A fitted model's guesses (not calculations):

crystal; space group; method; predicted electronic band gap [eV]
La2Si4RuN4O7; P42/m, #84; ML-r2SCAN; 1.51